Machine-learning estimates, not calculations

o-HfO2 (Pca21), extra, interstitial C atom paired with an extra, interstitial Cr atom by ML-estimated HSE06 -> binding energy of the -4 complex 0.36 eV